Ru(10-10) grown on VB$_2$(10-11) was studied in ML-r2SCAN+rVV10, where its work function difference (Ru minus VB$_2$) equals 0.1 eV.